Estimated by a model fitted to DFT

ML-r2SCAN+rVV10 predicts that orthorhombic BaPdS₂ (110)/orthorhombic FeSe₂ (001) has a separation work of 0.7 J/m².
ML-r2SCAN+rVV10 predicts that cubic CdSe (100)/cubic ZnS (100) has a separation work of 0.8 J/m².
ML-r2SCAN+rVV10 predicts that P63/mmc PtSb(10-10) on Fm-3m Al(110) has a separation work of 1.9 J/m².
ML-r2SCAN+rVV10 predicts that tetragonal WSi₂ (001)/rhombohedral SrNiF₆ (112̄0) (remark: this method failed a lab check: work of separation) has a separation work of 3.8 J/m².
ML-r2SCAN+rVV10 gives cubic V₃Ge (111)/hexagonal Hf (0001) a separation work of 4.2 J/m².
ML-r2SCAN+rVV10 predicts that body-centered cubic Mo (100)/orthorhombic CaTi₂O₄ (021) has a separation work of 3.8 J/m².
ML-r2SCAN+rVV10 gives Pnnm CrB4(100) on Pnma Ir3Si4(100) a separation work of 4.1 J/m².
ML-r2SCAN+rVV10 predicts that cubic HfN (100)/hexagonal TiB₂ (101̄1) has a separation work of 2.7 J/m².